Q: What does ML-r2SCAN+rVV10 with HSE06 band edges give for Al (001) bonded to MgF2 (100)?
A: The electron barrier is 2.35 eV.

Task: estimate the ML-r2SCAN+rVV10 with HSE06 band edges result for In (101) bonded to YPO4 (100).
Answer: electron barrier 3.18 eV

Task: estimate the ML-r2SCAN+rVV10 with HSE06 band edges result for Sn(100) on NaTaO3(001) (orthorhombic perovskite structure).
Answer: electron barrier 0.07 eV

Task: estimate the ML-r2SCAN+rVV10 with HSE06 band edges result for Sb (0001) bonded to YVO4 (110).
Answer: electron barrier 0.42 eV

Task: estimate the ML-r2SCAN+rVV10 with HSE06 band edges result for Hf (0001) bonded to rutile-structured GeO2 (110).
Answer: electron barrier 0.35 eV

Task: estimate the ML-r2SCAN+rVV10 with HSE06 band edges result for TiAl (101) bonded to ScPO4 (100).
Answer: electron barrier 1.76 eV

Task: estimate the ML-r2SCAN+rVV10 with HSE06 band edges result for Pt (001) bonded to La2O3 (0001).
Answer: electron barrier 3.01 eV

Task: estimate the ML-r2SCAN+rVV10 with HSE06 band edges result for CuPd (110) bonded to BaO (001).
Answer: electron barrier 1.80 eV